A fitted model's guesses for possibly hypothetical materials (not first-principles results):

ML-HSE06+SOC gives AlxGa1−xSb (x = 0.5)/Al0.4375Ga0.5625As0.25Sb0.75, (001) orientation, at the in-plane lattice constant of AlSb (remark: this method failed a lab check) a barrier height for electrons going from Al0.5Ga0.5Sb to Al0.4375Ga0.5625As0.25Sb0.75 of -0.27 eV.
ML-HSE06+SOC gives InxGa1−xP (x = 0.5)/GaAs1−xSbx (x = 0.9375), (001) orientation, at the in-plane lattice constant of InP (remark: this method failed a lab check) a barrier height for electrons going from In0.5Ga0.5P to GaAs0.0625Sb0.9375 of 0.35 eV.